Estimates, from a fitted model

# ML-estimated coefficient of thermal conductivity [W m⁻¹ K⁻¹]; ML-estimated enthalpy of formation [eV/atom]; ML-estimated volume per atom [Å³/atom]
LiLu₀.₄In₀.₆F₄: 2.35, -3.34, 11.73
InTmSb₂: 14.6, -0.60, 27.4
cubic Nb₂Ge₂ (Pm3̄n): 15.4, -0.47, 16.63
Ni₃Sc₅Y₃N₇: 17.4, -1.59, 13.12
KCs₃Te₂: 0.73, -1.24, 50.7
Tb₂Se₄O₁₁: 1.60, -1.89, 14.63
SnO₀.₁₁Se₀.₈₉: 0.97, -0.51, 26.2
Ag2BeO2: 2.66, -1.23, 12.48